Output of a DFT surrogate for materials that may not exist

compound & space group & method & estimated band gap E$_{g}$ [eV] \\
\hline
yttrium manganese silver fluoride (YMn4Ag3F24) & No. 62 & ML-r2SCAN+U+rVV10 & 0.4 \\